Estimates only: a machine-learned model predicted what each named method would give, and no value below is a calculation or measurement. Some random noise has been added.

Estimated pair binding energy for neutral defects (positive = bound) for Pt on Ge's site next to interstitial Mo in diamond-cubic Ge (Fd-3m) (ML-estimated HSE06): about 1.48 eV.
The table lists the ML-estimated HSE06 association energy (positive = bound) for neutral pair from neutral constituents for interstitial Ag next to interstitial Zn in cubic Sc2O3 (Ia-3) as 0.2 eV.
In this work, the association energy (> 0 is attractive) for neutral pair from neutral constituents for an Ag substitutional on Ge paired with a Re substitutional on Si (Ag_Ge–Re_Si) in zinc-blende Si0.5Ge0.5 (ordered alloy structure) at the ML-estimated HSE06 level is 1.0 eV.
For reference, the ML-estimated r2SCAN interface segregation energy (referenced to the dopant inside the semiconductor, negative if the best interface site attracts it) for a single Pd interstitial in the interfacial region of Be/SiGe (001) (remark: an idealized interface) is -2.2 eV.
The ML-estimated r²SCAN+rVV10 functional places the work of separation after relaxation for the NiAl (110)/rutile-structured MgF2 (110) junction incorporating S at a dose of 1.1e15 cm^-2 (remark: this method failed a lab check: a work of adhesion's change between two substrates) at 0.3 J m⁻².
Based on ML-estimated r2SCAN, the best-site segregation energy for Re on SiGe (110) with the Bi-on-Si substitution at the interface (remark: an idealized interface) is estimated at -1.1 eV.
